Surrogate-model predictions

Task: estimate the ML-estimated r²SCAN+rVV10 result for Fddd TiSi2(010) on P63/mcm Y5Ge3(0001).
Answer: work of separation 2.98 J/m²